Surrogate-model predictions (not simulated directly):

Q: What does ML-r²SCAN give for Ru2Cr3Ga (R-3m)?
A: The density ρ is 9 g cm⁻³.